Estimated by a model fitted to DFT

| Crystal | Theory | Remark | Result |
|---|---|---|---|
| Na2PtO2 (001) on a LaTaO4 (001) substrate | ML-predicted r²SCAN+rVV10 | - | work per unit area to separate the interface into two free surfaces 1.07 J/m^2 |
| I4/mmm WSi2(001) on P6322 Ni3N(0001) | ML-predicted r²SCAN+rVV10 | - | work per unit area to separate the interface into two free surfaces 5.01 J/m^2 |
| Ru5Si3 (110) on a Mg2Ge (111) substrate | ML-predicted r²SCAN+rVV10 | this method failed a lab check: work of separation | work per unit area to separate the interface into two free surfaces 2.52 J/m^2 |
| HfTe2 (0001) on a ThO2 (111) substrate | ML-predicted r²SCAN+rVV10 | this method failed a lab check: work of separation | work per unit area to separate the interface into two free surfaces 0.56 J/m^2 |
| Ti (0001) on a TbAs (100) substrate | ML-predicted r²SCAN+rVV10 | - | work per unit area to separate the interface into two free surfaces 2.5 J/m^2 |
| Fm-3m CrN(100) on I-42d MgSiAs2(101) | ML-predicted r²SCAN+rVV10 | - | work per unit area to separate the interface into two free surfaces 1.03 J/m^2 |
| RhTe (10-10) on a Zr3O (0001) substrate | ML-predicted r²SCAN+rVV10 | - | work per unit area to separate the interface into two free surfaces 3.24 J/m^2 |
| Fe (110) on a K2SO4 (100) substrate | ML-predicted r²SCAN+rVV10 | this method failed a lab check: work of separation | work per unit area to separate the interface into two free surfaces 0.27 J/m^2 |
| Fm-3m LiCl(100) on Fm-3m Rb2TeCl6(111) | ML-predicted r²SCAN+rVV10 | - | work per unit area to separate the interface into two free surfaces 0.22 J/m^2 |
| ZrMo2 (110) on a Sr3V2O8 (01-12) substrate | ML-predicted r²SCAN+rVV10 | this method failed a lab check: work of separation | work per unit area to separate the interface into two free surfaces 1.68 J/m^2 |
| Im-3m Nb(110) on I41/amd Mo2N(100) | ML-predicted r²SCAN+rVV10 | - | work per unit area to separate the interface into two free surfaces 4.35 J/m^2 |
| VH2 (111) on a Pt2Ge (10-11) substrate | ML-predicted r²SCAN+rVV10 | - | work per unit area to separate the interface into two free surfaces 2.28 J/m^2 |
| I4/mcm TiSb2(110) on R-3 La4Ti3O12(0001) | ML-predicted r²SCAN+rVV10 | this method failed a lab check: work of separation | work per unit area to separate the interface into two free surfaces 0.95 J/m^2 |
| HfSi (001) on a ZnSiAs2 (110) substrate | ML-predicted r²SCAN+rVV10 | this method failed a lab check: work of separation | work per unit area to separate the interface into two free surfaces 1.44 J/m^2 |
| Fm-3m Cu(110) on I4/mcm W5Si3(110) | ML-predicted r²SCAN+rVV10 | - | work per unit area to separate the interface into two free surfaces 4.3 J/m^2 |
| Be (0001) in contact with SrMoO4 (001) | ML-predicted r²SCAN+rVV10 | this method failed a lab check: a work of adhesion's change between two substrates | reversible work per unit area to separate the interface into two free surfaces 0.46 J/m^2 |
| Fm-3m Th(100) on I4/mcm W2B(001) | ML-predicted r²SCAN+rVV10 | - | work per unit area to separate the interface into two free surfaces 3.6 J/m^2 |
| P213 PdGa(100) on P4/nmm ZrSiSe(001) | ML-predicted r²SCAN+rVV10 | - | work per unit area to separate the interface into two free surfaces 0.89 J/m^2 |
| ZrW2 (111) on a tetragonal YSi2 (001) substrate | ML-predicted r²SCAN+rVV10 | - | work per unit area to separate the interface into two free surfaces 4.29 J/m^2 |
| Pd(111) on RuSi(110) (caesium chloride structure) | ML-predicted r²SCAN+rVV10 | this method has passed no lab check, and failed one on pairs that react | reversible work per unit area to separate the interface into two free surfaces 4.1 J/m^2 |
| I4/mmm ZrAl3(101) on P63/mmc WB2(0001) | ML-predicted r²SCAN+rVV10 | - | work per unit area to separate the interface into two free surfaces 4.21 J/m^2 |
| P4/nmm BiOCl(001) on Pnnm FeAs2(010) | ML-predicted r²SCAN+rVV10 | - | work per unit area to separate the interface into two free surfaces 0.21 J/m^2 |
| NbSi2 (0001) on a LaZn5 (10-10) substrate | ML-predicted r²SCAN+rVV10 | - | work per unit area to separate the interface into two free surfaces 2.93 J/m^2 |
| Cu3Au (111) in contact with WSi2 (001) | ML-predicted r²SCAN+rVV10 | this method has passed no lab check, and failed one on pairs that react | reversible work per unit area to separate the interface into two free surfaces 3.04 J/m^2 |
| TbMg (110) on a PtIn2 (111) substrate | ML-predicted r²SCAN+rVV10 | - | work per unit area to separate the interface into two free surfaces 1.97 J/m^2 |
| CuBr (110) on a LaScO3 (001) substrate | ML-predicted r²SCAN+rVV10 | - | work per unit area to separate the interface into two free surfaces 1.02 J/m^2 |
| K (110) in contact with MoO2 (−101) | ML-predicted r²SCAN+rVV10 | this method has passed no lab check, and failed one on pairs that react | reversible work per unit area to separate the interface into two free surfaces 1.36 J/m^2 |
| ZrSi2 (010) on a CuAl (001) substrate | ML-predicted r²SCAN+rVV10 | - | work per unit area to separate the interface into two free surfaces 3.1 J/m^2 |
| Pm-3m ThRh3(110) on F-43m CdS(100) | ML-predicted r²SCAN+rVV10 | this method failed a lab check: work of separation | work per unit area to separate the interface into two free surfaces 2.22 J/m^2 |
| RbLuS2 (10-14) on a ZnSe (110) substrate | ML-predicted r²SCAN+rVV10 | - | work per unit area to separate the interface into two free surfaces 0.58 J/m^2 |
| Fd-3m MgCu2(100) on P-3m1 HfTe2(0001) | ML-predicted r²SCAN+rVV10 | - | work per unit area to separate the interface into two free surfaces 0.96 J/m^2 |
| KCl (100) on a LiAlGe (110) substrate | ML-predicted r²SCAN+rVV10 | - | work per unit area to separate the interface into two free surfaces 0.28 J/m^2 |